ML-r²SCAN+rVV10 predicts that amorphous Pb₃₁.₅Zn₁₈.₅O₅₀ (remark: a learned potential made the glass) has an energy of formation from the elements of -1.33 eV/atom.